Values estimated by a neural network:

crystal  symmetry  method  E_f [eV per atom]
VNaSe2  C2/m  ML-DFT (r2SCAN)  -1.16